# Learned estimates of DFT results for known or invented materials

With ML-hybrid DFT (HSE06), we obtain for As₆S₉Te₂ (001) [C2/m] (from the bulk band edges) an ionization potential of 5.57 eV.
With ML-hybrid DFT (HSE06), we obtain for Ca₃Cd₁₂Lu₂S₁₈ (100) [Cc] (from the bulk band edges) an ionization potential of 6.46 eV.
Calculations on the (110) surface of Ag2MgGeS4 [Pna21] (from the bulk band edges) with ML-DFT (r2SCAN) yield an ionization potential of 6.17 eV.
With ML-DFT (r2SCAN), we obtain for the (001) surface of CoB2Se4 [I-4] (from the bulk band edges) an ionization potential of 5.78 eV.
Calculations on Na₄O₅S (1-13) [P-1] (from the bulk band edges) with ML-hybrid DFT (HSE06) yield an ionization potential of 5.31 eV.
Calculations on MnMo₃Nb₈O₃₂ (011) [P1] (from the bulk band edges) with ML-DFT (r2SCAN) yield an ionization potential of 8.30 eV.
With ML-r²SCAN+rVV10, we obtain for the (10-1) surface of BiAlS3 [P21/c] (from the bulk band edges) an ionization potential of 6.12 eV.
Calculations on the (101) surface of Al2GaP3Se3S9 [Pma2] (from the bulk band edges) with ML-r²SCAN+rVV10 yield an ionization potential of 6.32 eV.
With ML-DFT (r2SCAN), we obtain for the (102) surface of Nb2Ir2PtSn [I-42d] (from the bulk band edges) an ionization potential of 4.72 eV.
With ML-DFT (r2SCAN), we obtain for Al₄LiO₈Y (100) [P2₁/m] (from the bulk band edges) an ionization potential of 6.32 eV.
Calculations on AgPaRbS₃ (010) [Cmcm] (from the bulk band edges) with ML-r²SCAN+rVV10 yield an ionization potential of 2.21 eV.
With ML-hybrid DFT (HSE06), we obtain for O₇Sr₂Ti₂Zn (100) [P-42₁m] (from the bulk band edges) an ionization potential of 7.00 eV.
Calculations on the (001) surface of ZnScS2F [P4/nmm] (from the bulk band edges) with ML-hybrid DFT (HSE06) yield an ionization potential of 6.57 eV.
With ML-hybrid DFT (HSE06), we obtain for BiInLi₂S₄ (100) [P2/c] (from the bulk band edges) an ionization potential of 5.65 eV.
Calculations on F₇HfNa₃ (30-1) [Cm] (from the bulk band edges) with ML-DFT (r2SCAN) yield an ionization potential of 8.89 eV.
Calculations on the (001) surface of Ba2BN2F [Pnma] (from the bulk band edges) with ML-DFT (r2SCAN) yield an ionization potential of 3.51 eV.